ML estimates for materials that may not exist:

Task: estimate the ML-r2SCAN with HSE06 band edges result for HfNi<sub>2</sub>Si<sub>2</sub>/diamond(001) (remark: this method failed a lab check).
Answer: electron barrier 4.32 eV